formula & theory & remark & result \\
\hline
Fd-3m LiZn(100) on Pm-3m BaZrO3(100) & ML-r2SCAN+rVV10 & this method failed a lab check & work of separation W$_{sep}$ 1.36 J/m² \\
amorphous Si52Sc30Ti18 oxynitride with 19% N & ML-HSE06 & a learned potential made the glass & estimated band gap including tail states 3.58 eV \\